Approximate values: calculated results with some random noise added.

Entry for the complex formed by a hafnium substitutional on aluminum and an oxygen-site vacancy in rhombohedral LaAlO3 (R-3c): approximate r2SCAN binding energy E_b ((Hf(Al)-V(O)) (q = +2) formed from Hf(Al) (q = +1) + V(O) (q = +1), positive = bound) = about -0.58 eV.
Based on approximate r2SCAN, the binding energy E_b ((B(Si)-Cl(C)) (q = -1) formed from B(Si) (q = -1) + Cl(C) (q = 0), positive = bound) for the complex formed by a boron substitutional on silicon and a chlorine substitutional on carbon in 4H-SiC is estimated at 1.86 eV.
For N on O's site next to Sc on Hf's site in monoclinic HfO2 (P21/c), approximate PBE0 gives the binding energy E_b ((N(O)-Sc(Hf)) (q = +1) formed from N(O) (q = +2) + Sc(Hf) (q = -1), positive = bound) as about 0.6 eV.
With exchange and correlation described by approximate HSE06, the binding energy E_b ((V(As)-H(i)) (q = +1) formed from V(As) (q = +1) + H(i) (q = 0), positive = bound) for the complex formed by an arsenic-site vacancy and the hydrogen interstitial in cubic BAs (F-43m) (remark: v_As–H_i can rearrange into a lower defect; v_As(+1) can rearrange into a lower defect) is 3.62 eV.
